Throughout this document, values are a machine-learned model's estimates of what the named functional would produce, not calculations or measurements. Some random noise has been added.

For reference, the ML-predicted HSE binding energy (positive if they attract) (between neutral defects) for a H_O-N_O pair in antiferrodistortive STO is about 0.66 eV.
For a system consisting of a Na_Ge-H_i pair in zinc-blende Si0.5Ge0.5 (ordered alloy structure), the ML-predicted HSE association energy (neutral defects, energy released on pairing) is about 2.7 eV.
ML-predicted HSE interstitial binding energy (relative to the existing neutral cluster and a distant neutral interstitial, positive if bound) for one Zn atom in an interstitial position trapped by a single BV defect in elemental silicon: 5.2 eV.
If ML-predicted HSE is used for the complex formed by hafnium incorporated on the gallium sublattice and bromine incorporated on the arsenic sublattice in cubic GaAs, the resulting binding energy of the complex (isolated defects minus complex) for neutral defects is about 0.16 eV.
[ML-predicted r²SCAN] The segregation energy per atom (most stable interface position minus a position inside the semiconductor) for substitutional Sb on the Si site at the interface of Si (111) with an overlayer of Bi (remark: an idealized interface) is -0.5 eV.
The dopant segregation energy (positive if the dopant prefers the semiconductor interior to every interface site) that ML-predicted r²SCAN assigns to one C atom in an interstitial position placed at the CoSi-on-Ge (111) interface (remark: an idealized interface) is -1.54 eV.
The ML-predicted r²SCAN data give the work of separation (relaxed, with the impurity staying on whichever surface gives the lower energy) for the Pd (111)-on-MoB (112) interface carrying 2.6e14 atoms/cm² of Ti (remark: not checked against measurements) as 3.2 J/m².
ML-predicted r²SCAN puts the film-substrate work of separation (including relaxation, with the impurity remaining on the surface where it is more stable) for an overlayer of TiN (001) on HfC (001) with 7.0 atoms of N per square nanometre at the buried interface (remark: not checked against measurements) at 1.8 J/m².
The ML-predicted r²SCAN+rVV10 relaxed work of separation (cost per unit area of detaching the film, with the impurity on the more favourable face) for the Na (110)/TaB (111) interface after the addition of an amount of F equivalent to 1.40 ML (remark: this method has passed no lab check, and failed one on pairs that react) is about 0.8 J/m².
If ML-predicted HSE is used for the complex formed by a substitutional cobalt impurity at the cerium site and a substitutional antimony impurity at the oxygen site in fluorite CeO2, the resulting complex binding energy (neutral pair from neutral constituents, positive means attraction) is 6.07 eV.
ML-predicted HSE predicts the E_bind for neutral pair from neutral constituents (positive means attraction) for the Hf–Nb complex (Hf_Ge–Nb_Ge) in zinc blende SiGe (ordered alloy) to be 0.76 eV.
With ML-predicted r²SCAN, the energy of segregation (dopant at the optimal interface site minus dopant in the semiconductor) for Mo₃Ge on Si (111) with the Nb_i defect at the interface (remark: an idealized interface) is -3.01 eV.
According to ML-predicted HSE, the complex binding energy (energy released on pairing) for neutral defects for Ag on Zr's site next to Sb on O's site in monoclinic ZrO2 (P21/c) equals about 4.58 eV.
ML-predicted HSE predicts the overall cluster binding energy (all species neutral, positive when more stable than the fully separated parts) for a single MgP3V defect in Si-I to be 7.5 eV.
At the ML-predicted HSE level, the binding energy (positive if they attract) (between neutral defects) for a zinc-for-boron substitution adjacent to a zinc interstitial defect in h-boron nitride is 6.50 eV.
